Estimates, from a fitted model

For each compound: ML-estimated bulk modulus [GPa]; ML-estimated Debye temperature [kelvin]; ML-estimated melting temperature T_m [K]
Fe2W3O8, 150, 381, 1667
Ga7As6O24, 40, 333, 1171
AgH, 55, 233, 696
SiCr2Zn2O6, 130, 493, 1841
Ce3Sc3Si3C2, 90, 331, 1754
ordered Rb0.5K0.5Br, 14, 149, 922
GaPbClO2, 52, 233, 1116
O2PtSr, 110, 301, 1807
LaVMo, 77, 202, 1332
Sr19Li2Ge15, 39, 243, 1415
DyH5C4SeN2O7, 34, 318, 676
Bi1.78Sb0.22Te3, 36, 160, 858
Nd2Sn2S7 (Fd-3m), 76, 301, 1412
Y3MgTe2S39, 14, 209, 582
Pd0.4Fe0.6Se (P42/m), 46, 205, 1083
HfCdO3, 170, 389, 2172
PrIn2Sb3, 56, 202, 1080
Ni2Mo3C0.78N0.22, 320, 500, 1819
LaPdSb2, 77, 232, 1552
Ge6C3N11, 69, 419, 1087
K2OsO4, 54, 290, 1111
Ag2Co0.4O4Zn0.6, 100, 292, 1028
Ca2TaH3O6, 76, 416, 1362
GaH3Cl6, 7.4, 163, 252